{"compound": "HfC–GaN(000-1) interface", "method": "ML-r2SCAN", "interface energy [J m⁻²]": -0.41}
{"compound": "ZrNi–Si(110) interface, with N segregation", "method": "ML-r2SCAN", "interface energy [J m⁻²]": -0.67}
{"compound": "ZrGe2–diamond(001) interface", "method": "ML-r2SCAN", "interface energy [J m⁻²]": 3.31}
{"compound": "ErSb–H-terminated diamond(001) interface", "method": "ML-r2SCAN", "interface energy [J m⁻²]": 1.33}
{"compound": "Pd3B–InGaAs2(001) interface", "method": "ML-r2SCAN", "interface energy [J m⁻²]": 0.46}
{"compound": "Cr–ZnSe(110) interface", "method": "ML-r2SCAN", "interface energy [J m⁻²]": 1.84}
{"compound": "PtIn2–3C-SiC(001) interface", "method": "ML-r2SCAN", "interface energy [J m⁻²]": 1.52}
{"compound": "Ca on α-Ga2O3(0001)", "method": "ML-r2SCAN", "interface energy [J m⁻²]": -6.35}